Estimates, from a fitted model

# ML-estimated formation enthalpy [eV/atom]; ML-estimated bulk modulus [GPa]; ML-estimated volume per atom [Å³]
BiS0.3Se0.7I = -0.37 23.3 31.4
KSe2 = -0.73 15.3 31.2
LiNiN2 = -0.16 108 9.23
OH2N = -0.38 10.5 8.86
K0.77Cs0.23Cl (Fm-3m) = -2.27 17.4 33.5
CsGa = -0.22 13.6 40.4
Lu3SBr7 = -2.08 22.9 30.2
Cs4Sb2S5 = -1.04 13.6 36.4
Y0.3Li16.12Si4 = -0.26 29.0 16.20
Ga2SiO5 (Pnnm) = -2.61 137 11.38
Pr3Cr4Fe3Ni2O17 = -2.46 176 10.89
IrPd = 0.07 266 14.26
Ga3Sb (P42/mnm) = -0.07 49.3 22.6
Ce4Si3.6C0.4O3.24N6.88F0.88 = -2.34 138 13.79
GaBi3S6 = -0.46 41.5 24.5
MgZr = -0.04 63 22.7
Er2Pd2O7 = -2.17 207 11.53
Y5Re2 (C2/c) = -0.12 66 26.3
CsFeO2 = -1.79 59 18.61
Y3Pd2 = -0.77 71 24.3
La2EuO4 (Pnma) = -3.59 98 16.58
ScFe3 = -0.18 127 13.73
Pt4Se = -0.01 199 15.94
Y2In12Bi2O9 = -1.42 63 19.73
NaErF4 = -4.00 76 12.63
SrNiSn = -0.49 53 24.7
RuSb2.19As0.73 = -0.23 111 21.8
LiSrF3 = -3.83 79 11.68
CsScH4 = -0.45 19.1 17.10
CeMo6 = 0.01 194 17.28
ordered Rb0.25Na1.75O = -1.41 47.3 15.45
KGe4C2 = 0.13 60 19.07